Surrogate-model predictions

ML-r2SCAN run on La2O3 (space group P-3m1), chlorine migration by the vacancy mechanism, hexagonal, on O's site, paired with a vacancy of O, charge +3 finished: hopping barrier for long-range diffusion = 1.28 eV
ML-estimated HSE06 run on zinc-blende CdTe, +3 state of Co on interstitial sites finished: rate-limiting migration barrier = 0.8 eV
ML-r2SCAN run on Ge (space group Fd-3m), Si(Ge) diffusing via V(Ge) with charge +2, diamond-cubic finished: migration energy = 1.24 eV
ML-predicted r2SCAN run on InP, Te interstitial with charge +2, zinc-blende finished: hopping barrier for long-range diffusion = 1.24 eV
ML-predicted r2SCAN run on rock-salt TiN, substitutional Co on the N sublattice diffusing with a N vacancy finished: hopping barrier for long-range diffusion = 3.55 eV
ML-estimated r2SCAN run on SnO2, interstitial Hf in charge state +2, rutile finished: long-range migration barrier = 1.75 eV
ML-estimated r2SCAN run on HfO2, mobile interstitial Pd, q = 0, monoclinic finished: migration barrier = 2.34 eV
ML-r2SCAN run on Sc2O3 (space group Ia-3), Be(i) with charge +2, bixbyite finished: migration energy = 1.91 eV
estimated r2SCAN run on rutile TiO2, F atom at an interstitial site in charge state -1 finished: energy barrier for diffusion (excluding formation) = 0.57 eV
ML-HSE06 run on AlN, interstitially diffusing Pd, q = +2, wurtzite finished: migration barrier = 1.79 eV
surrogate r2SCAN run on NiSi (space group Pnma), Ni-site Ge with an adjacent Ni vacancy, orthorhombic finished: activation energy for migration = 2.3 eV
ML-predicted r2SCAN run on InGaAs2 (space group P-4m2), interstitial Bi with charge +3, ordered zinc-blende finished: energy barrier for diffusion (excluding formation) = 1.25 eV